# Learned estimates of DFT results for real and hypothetical materials (not calculations)

crystal	space group	method	remark	result
BaAlBO3F2	P-62c, #190	ML-DFT-r2SCAN	-	optical dielectric constant calculated with r2SCAN 2.66
amorphous Al42Sb34Ti24 oxynitride with 25% N	-	ML-DFT-HSE06	a learned potential made the glass	estimated bandgap energy with band tails included 3.03 eV
PbK2O3	Pnma, #62	ML-r2SCANh	without LO-TO splitting	highest Γ-point phonon frequency 604 cm^-1
AuRhLa2	Amm2, #38	ML-DFT-r2SCAN	-	compression modulus 73 GPa
Os3Ga4Zr8Hf (310) surface	Im-3, #204	ML-RPBE	-	RPBE-calculated nitrogen adsorption energy ΔE_N* -2.28 eV
Ir5La2P3	Ibam, #72	ML-DFT-r2SCAN	-	shear modulus μ 82 GPa
Zn3K2S4	Ibam, #72	ML-DFT-r2SCAN	-	optical dielectric constant calculated with r2SCAN 4.25
stack of two TeBr2O8 monolayers	-	ML-r2SCAN+rVV10	this method failed a lab check	separation work 0.400 J/m²
P6322 Ni3N(10-11)/P63mc PbI2(0001) [4H polytype]	-	ML-r2SCAN+rVV10 with HSE06 band edges	this method failed a lab check	φBn -0.01 eV
Al3Ta/a-HfO2 interface, with 4.5 O/nm² at the interface	-	ML-DFT-r2SCAN	a learned potential made the glass	rigid work of separation 2.82 J/m²
MgPbBaCl6	P-31c, #163	ML-r2SCAN+rVV10	-	estimated band gap 4.91 eV
R-3 MgTiO3(10-14)/Fm-3m BaTe(100)	-	ML-r2SCAN+rVV10 with HSE06 band edges	-	valence band offset of MgTiO3 with respect to BaTe -3.28 eV